Output of a DFT surrogate for possibly hypothetical materials

Ca3Ti2O7 (Cmc2_1, No. 36) was studied in ML-r2SCAN+U and PBEsol+U, where its static k value equals 74.